Machine-learning estimates, not calculations

Formula  Case  Functional  Result
wurtzite AlN  Ge substituting for Al and the Ba_Al substitutional defect on neighbouring sites  surrogate HSE06  complex binding energy with E_F at the valence band's top -0.29 eV
monoclinic HfO2  substitutional Sn on the Hf site paired with the P-on-Hf substitution at nearest-neighbour distance  ML-estimated HSE06  binding energy of the -1 complex 0.27 eV